Estimates from a network trained on simulations for possibly hypothetical materials:

Q: What does ML-r²SCAN with HSE06 band edges give for the MoSi₂/CdSe (101̄0) contact (remark: this method failed a lab check)?
A: The Schottky barrier height for electrons is -0.07 eV.

Q: What does ML-r²SCAN with HSE06 band edges give for V2Ga5 on GaN(000-1) (remark: this method failed a lab check)?
A: The Schottky barrier height for electrons is 0.39 eV.

Q: What does ML-r²SCAN with HSE06 band edges give for the CoAl/BAs (001) contact (remark: this method failed a lab check)?
A: The Schottky barrier height for electrons is 1.27 eV.

Task: estimate the ML-r²SCAN with HSE06 band edges result for the BaSi/Ge (111) contact (remark: this method failed a lab check).
Answer: Schottky barrier height for electrons 0.62 eV

Q: What does ML-r²SCAN with HSE06 band edges give for BaSi on GaN(0001) (remark: this method failed a lab check)?
A: The Schottky barrier height for electrons is 0.35 eV.

Task: estimate the ML-r²SCAN with HSE06 band edges result for the Fe₃Si/Si (001) contact, with Au segregation (remark: this method failed a lab check).
Answer: Schottky barrier height for electrons 0.57 eV

Q: What does ML-r²SCAN with HSE06 band edges give for the ZrVSi/ZnTe (110) contact (remark: this method failed a lab check)?
A: The Schottky barrier height for electrons is 0.94 eV.

Q: What does ML-r²SCAN with HSE06 band edges give for Ni3Ge on AlGaSb2(001) (remark: this method failed a lab check)?
A: The Schottky barrier height for electrons is 0.49 eV.

Q: What does ML-r²SCAN with HSE06 band edges give for the TaPd₂/SiGe (110) contact (remark: this method failed a lab check)?
A: The Schottky barrier height for electrons is 0.71 eV.

Q: What does ML-r²SCAN with HSE06 band edges give for the LaPb₃/InGaP₂ (001) contact (remark: this method failed a lab check)?
A: The Schottky barrier height for electrons is 0.61 eV.

Q: What does ML-r²SCAN with HSE06 band edges give for the TaNi₂/InGaP₂ (001) contact (remark: this method failed a lab check)?
A: The Schottky barrier height for electrons is 0.82 eV.

Q: What does ML-r²SCAN with HSE06 band edges give for the PtIn₂/β-Ga₂O₃ (100) contact (remark: this method failed a lab check)?
A: The Schottky barrier height for electrons is 0.48 eV.